README: all listed values are machine-learned estimates of what the stated method would give and should not be cited as calculations or measurements. Some random noise has been added.

The binding energy (cost of moving the two defects far apart, all species neutral) that surrogate HSE06 assigns to a defect pair in In0.5Ga0.5As, with In and Ga in alternate (001) planes (the real alloy is mostly random) with the Hf_i defect next to Mn substituting for Ga is 1.5 eV.
According to surrogate HSE06, the binding energy (drop in energy from two distant neutral defects to one neutral pair) for a single Cl atom replacing O and one Nb atom in place of a host Ti atom side by side in SrTiO3 equals 0.05 eV.
If you need the pair dissociation energy (energy needed to split the neutral pair into isolated neutral defects) for an added Zr atom on top of the layer and the V_Mo defect in adjacent positions in the monolayer MoS2 lattice, surrogate HSE06 gives about 7.18 eV.
If surrogate HSE06 is used for the As_Zn substitutional defect and substitutional Te on the S site on neighbouring sites in ZnS (F-43m), the resulting neutral binding energy (referenced to the two isolated neutral defects, positive if pairing is favoured) is about 0.8 eV.
The short answer is that the surrogate HSE06 complex binding energy (sum of the two neutral formation energies minus that of the neutral pair) for a single Mo atom replacing Ga and interstitial S on neighbouring sites in β-Ga2O3 is 1.4 eV.
With exchange and correlation described by surrogate HSE06, the neutral-pair binding energy (positive when the pair is more stable than its separate neutral parts) for N on the O sublattice immediately neighbouring Nb at a site normally held by Ge in rutile GeO2 is 2.5 eV.
For a system consisting of Si substituting for N immediately neighbouring Br substituting for N in BN (P63/mmc), the surrogate HSE06 complex binding energy (sum of the two neutral formation energies minus that of the neutral pair) is about 4.43 eV.
With surrogate HSE06, the binding energy (neutral pair relative to its separate neutral parts, positive if bound) for ZnS (F-43m) containing vanadium occupying one Zn site and one Bi atom in place of a host S atom as nearest neighbours is about 3.26 eV.
The surrogate HSE06 prediction for the pair binding energy (energy of the isolated neutral defects minus that of the neutral pair) of zinc-blende GaP with substitutional Be on the Ga site sitting right next to interstitial Pt is 1.69 eV.
Evaluating the neutral binding energy (referenced to the two isolated neutral defects, positive if pairing is favoured) for the F_As substitutional defect directly beside the Al interstitial in zinc-blende BAs with surrogate HSE06 gives 4.0 eV.
Estimated pair stabilization energy (energy saved by combining two neutral defects into a neutral complex) for an interstitial Ta atom and P occupying one O site on neighbouring sites in orthorhombic Si2N2O (surrogate HSE06): about 4.84 eV.
Next is a single Ge atom replacing Zn directly beside Re substituting for Zn in ZnTe (F-43m), where surrogate HSE06 puts the association energy (energy released on pairing, with all species neutral) at about 0.95 eV.
Here the binding energy (cost of moving the two defects far apart, all species neutral) for the nearest-neighbour pair of Co at an interstitial site and Fe at a site normally held by Y in bixbyite Y2O3 is given by surrogate HSE06 as about 3.16 eV.
The surrogate HSE06 functional places the pair binding energy (energy of the isolated neutral defects minus that of the neutral pair) for interstitial Pt and Bi occupying one Se site side by side in ZnSe at about 2.7 eV.
